Estimated by a model fitted to DFT

surrogate HSE predicts that Sc on C's site next to vanadium (V, which isn't a vacancy) on Si's site in 4H-SiC (P63mc) has an association energy ((Sc_C-vanadium_Si)⁺ from Sc_C⁺ + vanadium_Si⁰, isolated defects minus complex) of 1.64 eV.

ML-HSE06 predicts that the Mg_Hf-Mo_Hf pair in monoclinic HfO2 has a binding energy (attraction positive) for Mg_Hf(-2) + Mo_Hf(-1) → Mg_Hf–Mo_Hf(-3) of -0.35 eV.